Surrogate-model predictions

Compound  Functional  Interface separation energy [J/m2]
P4/nmm CaHBr(001) on I4/mmm Sr3Ti2O7(001)  ML-predicted r2SCAN+rVV10  0.4